interface between platinum(001) and orthorhombic perovskite-structured calcium titanate (100); ML-r2SCAN+rVV10 with HSE06 band edges; electron barrier: 0.71 eV
Ir(111) on BaO(110) (rock salt structure); ML-r2SCAN+rVV10 with HSE06 band edges; electron barrier: 1.34 eV
YIr contact to β-Ga₂O₃(010); ML-r2SCAN with HSE06 band edges (remark: this method failed a lab check); electron barrier: 0.14 eV
SnLa₂At₂ (space group R3̄m); ML-HSE06; estimated band gap: 0.55 eV
V₃Sn contact to cadmium sulfide (0001); ML-r2SCAN with HSE06 band edges (remark: this method failed a lab check); electron barrier: -0.12 eV
thorium dioxide (110) covered by copper monotelluride (001); ML-r2SCAN+rVV10 (remark: this method failed a lab check); work of separation: 0.40 J/m²
Dy₂MgO₄ (space group P4₂/mbc), oxygen vacancy, growth conditions giving the lowest defect formation energy; ML-r2SCAN with HSE06 band edges (remark: further charges may be stable); formation energy with Fermi level in mid gap: -1.09 eV
PdTiSr₂O₆ (space group Fm3̄m); ML-HSE06; estimated band gap: 2.26 eV
Ba2Ga3Cu11Ni2Ge8 (space group P-4m2), (001) surface; an ML model of the study of adsorption in HSE06+D4 (starting from r2SCAN's structures); adsorption energy of O by HSE06+D4: -0.07 eV
monolayer antimonene in contact with nickel disilicide (111); ML-r2SCAN+rVV10; unrelaxed work of separation: 0.79 J/m²
TaSc₃MgGeB₇ (space group Cmcm); ML-r2SCAN; estimated band gap: 0.00 eV
interface between tin(100) and sinoite-structured disilicon dinitride oxide (110); ML-r2SCAN+rVV10 with HSE06 band edges; electron barrier: 4.21 eV
MnPb₂Br₆ (space group C2/m); ML-r2SCAN+U+rVV10; energy of formation: -1.08 eV/atom
C₃₀H₄₁KO₆Sn (space group R3m); ML-HSE06; estimated band gap: 4.66 eV
ZrCaN₂ (space group Pnma), (0 1 0)-oriented surface; ML-r2SCAN; ionization energy: 3.76 eV
Sr3Ta4Cu3O16 (space group P-1), (011) surface, from the bulk band edges; ML-HSE06; ionization energy: 7.11 eV
CuCr5C9Se8 (space group C2/m); ML-PBEsol; bulk modulus: 64 GPa
AlFeO(PO4) (space group Pnma), (100) surface; ML-r2SCAN+U; surface energy: 1.08 J/m2
amorphous Se-Si-Sb-S-Ge (21 at.% Si, 21 at.% Sb, 8 at.% S and 6 at.% Ge, balance Se); an ML model of a learned potential; density: 3.87 g/cm³
Co5Al2 (space group Ibam), Al and Co on each other's sites, charge: 0; ML-r2SCAN; energy to exchange two nearby atoms: 0.26 eV
HfBaSi₃O₉ (space group P6̄c2), aluminum on the silicon site; ML-HSE06 (remark: further charges may be stable); transition level above valence band (0/-1): 1.02 eV
TmY₅Se₃S₇ (space group C2); ML-HSE06 (remark: 4f levels left out); estimated band gap: 2.22 eV
amorphous Al49Mg28Si23 oxide; ML-r2SCAN+rVV10 (remark: a learned potential made the glass); formation energy: -3.10 eV/atom
monolayer GaSe on Pd(111); ML-r2SCAN+rVV10; unrelaxed work of separation: 1.13 J/m²